Estimates from a network trained on simulations for possibly hypothetical materials.

crystal	symmetry	theory	result
Li4Sr3Ge2N6	Cm	ML-r²SCAN shifted to the HSE06 gap	refractive index at 589 nm for light polarized along c 2.3
intermetallic Sr4AgAu2	Cm	ML-DFT-r2SCAN	average acoustic velocity 1.5 km/s